The numbers that follow are not calculations or measurements: all are machine-learned estimates of what the specified method would give. Some random noise has been added.

For the relaxed separation energy per unit area of the Ni (111)/BaF2 (111) stack with F at 1/4 monolayer coverage between the layers (remark: this method failed a lab check: a work of adhesion's change between two substrates), estimated r2SCAN+rVV10 yields 0.9 J m-2.
Checked the estimated r2SCAN+rVV10 work of separation (relaxed, with the impurity staying on whichever surface gives the lower energy) for the Fe (110)/Al-terminated LiAlO2 (101) interface with 12.0 S atoms per square nanometre (remark: this method failed a lab check: a work of adhesion's change between two substrates) and got 0.5 J m-2.
Based on estimated r2SCAN+rVV10, the film-substrate work of separation (including relaxation, with the impurity remaining on the surface where it is more stable) for Sn (100) on Ti-terminated Ti5Si3 (0001) with 6.3 atoms of F per square nanometre trapped beneath the film (remark: this method has passed no lab check, and failed one on pairs that react) is estimated at 1.0 J m-2.
The pair binding energy for neutral pair from neutral constituents (positive = bound) obtained with estimated hybrid DFT (HSE06) for an Y dopant on a Ge site neighboring a Na dopant on a Ge site in zinc-blende Si0.5Ge0.5 (an ordered alloy) is about 3.10 eV.
Method: estimated hybrid DFT (HSE06); property: capture energy (drop in energy on adding one neutral interstitial to the neutral cluster); structure: the defect in silicon-I made by adding Li at an interstitial site to a monovacancy with one Zn substituted in its first shell; value: about 1.69 eV.
For an interface holding B at an areal density of 4.2 nm^-2 between Ir (111) and Pt-terminated PtCoO2 (0001) (remark: this method has passed no lab check, and failed one on pairs that react), estimated r2SCAN+rVV10 gives the relaxed work of separation (impurity left on the energetically preferred surface) as 5.6 J m-2.
The estimated DFT (r2SCAN) number for the interface segregation energy (lowest-energy interface site minus semiconductor bulk site) of substitutional Ga at the plane of contact between Re (hcp) and Si (110) (remark: an idealized interface) is -1.4 eV.
With exchange and correlation described by estimated r2SCAN+rVV10, the relaxed work of separation (cost per unit area of detaching the film, with the impurity on the more favourable face) for Nb (110) on Ti-terminated Ti5Si3 (0001) with 2.8e14 F atoms per square centimetre where the two meet (remark: this method has passed no lab check, and failed one on pairs that react) is 2.56 J m-2.
For La on Ge's site next to Zn on Si's site in zinc-blende SiGe (F-43m, an ordered alloy), estimated hybrid DFT (HSE06) gives the binding energy (positive if they attract) (between neutral defects) as about 1.32 eV.
Estimated pairing energy (energy released on pairing) for neutral defects for a copper–zinc defect pair (Cu_i–Zn_i) in diamond-cubic germanium (Fd-3m) (estimated hybrid DFT (HSE06)): about 1.0 eV.
The table lists the estimated r2SCAN+rVV10 interfacial work of separation (both surfaces relaxed, impurity retained by the one that binds it more strongly) for a film of Cu (111) on WSi2 (001) with N at a coverage of 1/3 ML at the interface (remark: this method has passed no lab check, and failed one on pairs that react) as 2.90 J m-2.
Estimated DFT (r2SCAN) puts the segregation energy per dopant atom for substitutional Te on the Si site at the interface of Si (111) with an overlayer of Ga (remark: an idealized interface) at -2.5 eV.
Within the estimated hybrid DFT (HSE06) approximation, the binding energy of the added interstitial for an extra Mo atom between lattice sites attached to a vacant site bordered by three P in substitutional positions in diamond cubic Si (Fd-3m) (remark: all defects neutral) takes the value about 2.8 eV.
Using estimated hybrid DFT (HSE06), we find that the association energy (> 0 is attractive) for neutral pair from neutral constituents for Mg on Ge's site next to Se on Ge's site in zinc-blende SiGe (F-43m, an ordered alloy) is about 1.73 eV.
According to estimated DFT (r2SCAN), the separation energy per unit area (after relaxation, impurity kept on the side that minimizes the energy) for the Ga (010)/polar orthorhombic hafnia-type ZrO2 (110) interface after the addition of F at an areal density of 11.7 nm^-2 (remark: not checked against measurements) equals about 1.8 J m-2.
Note that the estimated DFT (r2SCAN) minimum segregation energy (interface minus semiconductor interior, at the most favourable site) for a single Pt interstitial at the interface of Ni3Ge on Si (110) (remark: an idealized interface) is about -2.1 eV.
For the relaxed separation work of an overlayer of In (101) on SrMoO3 (110) with 7.2e14 atoms/cm² of C at the buried interface (remark: not checked against measurements), estimated DFT (r2SCAN) yields 0.4 J m-2.
The entry for the RuAl (110)/W2C (101) interface with O at a coverage of 1/3 ML (remark: this method has passed no lab check, and failed one on pairs that react) records the estimated r2SCAN+rVV10 relaxed separation work as about 2.1 J m-2.
